Surrogate-model predictions

At the ML-estimated r²SCAN+rVV10 level, YCo5(11-21) (P6/mmm)/TiRe(100) (Pm-3m) shows a work of separation of 4.7 J/m².

At the ML-estimated r²SCAN+rVV10 level, Nb5N6(0001) (P6_3/mcm)/VIr3(111) (Pm-3m) shows a work of separation of 2.9 J/m².

According to ML-estimated r²SCAN+rVV10, MgH2(110) (P4_2/mnm)/TiO2(101) (P4_2/mnm) has a work of separation of 1.4 J/m².

According to ML-estimated r²SCAN+rVV10, Fm-3m Co2FeAl(110) on Pm-3m ZrRh3(100) has a work of separation of 4.5 J/m².

According to ML-estimated r²SCAN+rVV10, TmIn3(110) (Pm-3m)/RuTe2(110) (Pa-3) (remark: this method failed a lab check: work of separation) has a work of separation of 2 J/m².

At the ML-estimated r²SCAN+rVV10 level, Nb2O5(001) (C2/c)/ZrS2(0001) (P-3m1) shows a work of separation of 0.2 J/m².

According to ML-estimated r²SCAN+rVV10, Rh(111) on a TiC(110) (rock salt type) substrate (remark: this method has passed no lab check, and failed one on pairs that react) has a work of separation of 5.1 J/m².

At the ML-estimated r²SCAN+rVV10 level, NiAs(10-10) (P6_3/mmc)/HfMo2(100) (Fd-3m) shows a work of separation of 3.9 J/m².